Estimates, from a fitted model

# ML-estimated Young's modulus [GPa]; ML-estimated thermal conductivity [W/m·K]; ML-estimated bulk modulus [gigapascals]; ML-estimated Debye temperature [kelvins]; ML-estimated hardness [GPa]
Ti0.64W0.36C = 522 30.0 299 750 33.5
YbRuPd = 125 14.6 153 220 3.31
Hf18C18I3N7 = 228 16.7 144 380 16.0
Ge0.4Sn0.6 = 71 8.7 56 250 3.74
Hf0.6Ta0.4B2 = 551 83 273 670 19.3
TiGa1.8Si0.2 = 180 15.2 113 420 5.2
Cu0.71Ga0.29 = 142 92 130 360 5.9
Ho2Ir = 70 7.8 84 180 3.20